Machine-learning estimates, not calculations

- LuIr2(111)/LiBr(100) interface: ML-estimated r²SCAN+rVV10 (remark: this method failed a lab check: work of separation) work of separation 0.9 J/m²
- NbGa3(101)/Si2N2O(100) interface: ML-estimated r²SCAN+rVV10 (remark: this method failed a lab check: work of separation) work of separation 2.5 J/m²
- Pa(110)/LaGa2(0001) interface: ML-estimated r²SCAN+rVV10 work of separation 2.9 J/m²
- TaIr3(100)/MoSi2(001) interface: ML-estimated r²SCAN+rVV10 work of separation 5.3 J/m²